Estimated by a model fitted to DFT

surrogate r2SCAN+rVV10 gives bcc Ta(110)/cubic V₃Sn(100) a work of separation W_sep of 4.2 J m-2. surrogate r2SCAN+rVV10 gives CsCl-type HoHg(110)/orthorhombic BaI₂(001) (remark: this method failed a lab check: work of separation) a work of separation W_sep of 0.8 J m-2. surrogate r2SCAN+rVV10 predicts that cubic BaTe(100)/rhombohedral MgAl₂Se₄(0001) has a work of separation W_sep of 0.2 J m-2. surrogate r2SCAN+rVV10 predicts that tetragonal Ta₅Si₃(110)/cubic PbSe(110) (remark: this method failed a lab check: work of separation) has a work of separation W_sep of 2.4 J m-2. surrogate r2SCAN+rVV10 predicts that P63/mmc Be(10-11) on Cmcm BaPd(111) has a work of separation W_sep of 2.1 J m-2. surrogate r2SCAN+rVV10 gives Im-3m V(100) on I4/mcm Zr2Ni(211) a work of separation W_sep of 4.2 J m-2. surrogate r2SCAN+rVV10 predicts that hexagonal Be(0001)/cubic Rb₂SnCl₆(111) (remark: this method failed a lab check: work of separation) has a work of separation W_sep of 0.2 J m-2. surrogate r2SCAN+rVV10 gives hexagonal NbAu₂(112̄0)/ZrSi2-type HfGe₂(010) a work of separation W_sep of 3.3 J m-2. surrogate r2SCAN+rVV10 gives tetragonal Cu₂CdSiTe₄(110)/rhombohedral KErS₂(101̄4) a work of separation W_sep of 0.5 J m-2. surrogate r2SCAN+rVV10 gives P63/mmc C(0001) on P6422 TaSi2(0001) a work of separation W_sep of 0.4 J m-2. surrogate r2SCAN+rVV10 predicts that cubic AuZn(110)/rhombohedral Bi(011̄2) has a work of separation W_sep of 1.2 J m-2. surrogate r2SCAN+rVV10 gives monoclinic TaS₃(102̄)/cubic Co₂MnSi(111) a work of separation W_sep of 2.2 J m-2. surrogate r2SCAN+rVV10 predicts that cubic ScB₁₂(110)/L12 VIr₃(110) has a work of separation W_sep of 5.1 J m-2. surrogate r2SCAN+rVV10 gives rhombohedral SrSn₂As₂(0001)/rhombohedral HgIn(011̄2) a work of separation W_sep of 0.6 J m-2. surrogate r2SCAN+rVV10 predicts that fcc Au(111)/cubic CoGa(110) has a work of separation W_sep of 2.5 J m-2. surrogate r2SCAN+rVV10 gives orthorhombic Cu₃Sn(100)/fcc Pd(100) a work of separation W_sep of 3.4 J m-2. surrogate r2SCAN+rVV10 gives fcc Ac(111)/PbFCl-type LaSF(001) (remark: this method failed a lab check: work of separation) a work of separation W_sep of 1.2 J m-2. surrogate r2SCAN+rVV10 predicts that orthorhombic Pd₇Se₄(110)/AlB2-type YSi₂(101̄1) has a work of separation W_sep of 2.5 J m-2. surrogate r2SCAN+rVV10 gives V-ended V₃Si(111) (A15 structure) with a Ti(0001) overlayer (remark: this method has passed no lab check, and failed one on pairs that react) a work of separation W_sep of 4.4 J m-2. surrogate r2SCAN+rVV10 predicts that fcc Al(111)/trigonal Ti₂O(101̄0) has a work of separation W_sep of 3.9 J m-2. surrogate r2SCAN+rVV10 gives fcc Pb(111)/orthorhombic TcP₃(100) (remark: this method failed a lab check: work of separation) a work of separation W_sep of 1.2 J m-2. surrogate r2SCAN+rVV10 gives fcc Co(100)/α-Pa(101) a work of separation W_sep of 5.4 J m-2. surrogate r2SCAN+rVV10 gives hexagonal Zr(101̄0)/tetragonal W₅Si₃(101) a work of separation W_sep of 4.5 J m-2. surrogate r2SCAN+rVV10 gives hexagonal TaB₂(0001)/tetragonal Cr₅B₃(112) a work of separation W_sep of 5.5 J m-2.